Surrogate-model predictions

## HfZrO4 (space group Pc), complex of Ca at a Zr site and Y on the Zr site, an ordered alloy
ML-predicted HSE06 results
binding energy (positive if they attract) (between neutral defects): 0.6 eV

## wurtzite GaN, single Ge atom replacing Ga in the first coordination shell of a single Br atom replacing N
ML-estimated HSE06 results
pair binding energy at total charge +1: 0.36 eV

## rutile SnO2 (space group P42/mnm), substitutional Sb on the Sn site paired with K substituting for Sn at nearest-neighbour distance
surrogate HSE06 results
stabilization energy of the pair in K_Sn(-1) + Sb_Sn(+1) → K_Sn–Sb_Sn(0): 0.75 eV

## periclase (MgO), Cu interstitial beside Sn replacing a Mg atom
ML-estimated HSE06 results
binding energy of the pair in charge state -1: 1.03 eV

## zinc-blende InP, Na interstitial beside substitutional C on the P sublattice
ML-HSE06 results
binding energy (positive if they attract) (C_P(-1) + Na_i(+1) → C_P–Na_i(0)): 0.39 eV

## m-ZrO2, In on Zr's site next to interstitial Na
ML-predicted HSE06 results
binding energy (positive if they attract) (between neutral defects): 4.99 eV

## B4 ZnO, nearest-neighbor pair of La substituting for Zn and F replacing an O atom
ML-predicted HSE06 results
charge-conserving binding energy for F_O(+1) + La_Zn(+1) → F_O–La_Zn(+2): -0.45 eV

## silicon, Cl_i-Co_i pair
ML-predicted HSE06 results
neutral complex dissociation energy: 0.93 eV

## rhombohedral LaAlO3, As substituting for Al as a nearest neighbour of a single Fe atom replacing Al
ML-estimated HSE06 results
binding energy (positive if they attract) (between neutral defects): 0.15 eV

## monoclinic Ga2O3, Zr at a site normally held by Ga immediately neighbouring one Zr atom in place of a host Ga atom
estimated HSE06 results
binding energy when E_F lies at the conduction band's bottom: -0.31 eV

## zinc-blende CdTe, F on Te's site next to interstitial F
ML-HSE06 results
binding energy in the neutral charge state: 2.3 eV

## monoclinic HfO2 (space group P21/c), O interstitial in the first coordination shell of Fe at an interstitial site
ML-predicted HSE06 results
neutral binding energy: 2.69 eV

## zinc-blende GaAs (space group F-43m), nearest-neighbor pair of interstitial Mn and Ga substituting for As
ML-HSE06 results
binding energy (positive if they attract) (Ga_As(-2) + Mn_i(+1) → Ga_As–Mn_i(-1)): 1.37 eV

## diamond (C), N at an interstitial site adjacent to one Be atom in place of a host C atom
ML-estimated HSE06 results
neutral binding energy: 4.82 eV

## zinc-blende SiGe (space group F-43m), P at a site normally held by Ge paired with interstitial Ni at nearest-neighbour distance, an ordered alloy
ML-estimated HSE06 results
complex binding energy with E_F at mid-gap: 0.06 eV

## diamond-cubic Ge (space group Fd-3m), complex of a Be_Ge substitution and Sb in place of one Ge atom
surrogate HSE06 results
binding energy, neutral complex from neutral partners: 1.51 eV

## bulk 2H-MoS2, Al on Mo's site next to interstitial K
surrogate HSE06 results
binding energy with pair and constituents neutral: 2.08 eV

## 4H-SiC (space group P63mc), F_i-Li_i pair
estimated HSE06 results
binding energy (positive if they attract) (Fermi level at mid-gap): 1.09 eV

## α-Al2O3, Ga on Al's site next to Sb on Al's site
surrogate HSE06 results
binding energy (positive if they attract) (between neutral defects): 0.11 eV

## α-quartz SiO2, As occupying one O site next to a single Li interstitial
ML-estimated HSE06 results
pair binding energy for a Fermi level at the conduction band's bottom: 0.54 eV

## wurtzite AlN, complex of La substituting for Al and the Li interstitial at nearest-neighbour separation
surrogate HSE06 results
fixed-charge binding energy (q = -1): 0.77 eV

## 2H-WSe2 (space group P63/mmc), complex of a La atom occupying a W site and a S atom occupying a Se site
surrogate HSE06 results
binding energy (Fermi level at mid-gap): 0.3 eV

## crystalline InGaZnO4, with Ga and Zn ordered in rows, Al_Zn-Mg_Ga pair
ML-estimated HSE06 results
binding energy (positive if they attract) (Al_Zn(+1) + Mg_Ga(-1) → Al_Zn–Mg_Ga(0)): 0.41 eV

## In0.5Ga0.5As, with In and Ga in alternate (001) planes (the real alloy is mostly random), nearest-neighbour pair of the Ca_Ga substitutional defect and Na substituting for Ga
ML-predicted HSE06 results
complex binding energy, Ca_Ga(-1) + Na_Ga(0) → Ca_Ga–Na_Ga(-1): 0.14 eV

## hafnon, HfSiO4, B on Si's site next to Te on O's site
ML-estimated HSE06 results
energy gain upon B_Si(0) + Te_O(+2) → B_Si–Te_O(+2): 3.43 eV

## rutile TiO2 (space group P42/mnm), complex of a single Na interstitial and the Ti monovacancy at nearest-neighbour separation
ML-HSE06 results
reaction energy gain for v_Ti(-2) + Na_i(+1) → v_Ti–Na_i(-1): 0.86 eV

## β-Si3N4, 1NN complex of substitutional Al on the Si site with Al at a site normally held by Si
estimated HSE06 results
binding energy of the pair in charge state -2: -0.75 eV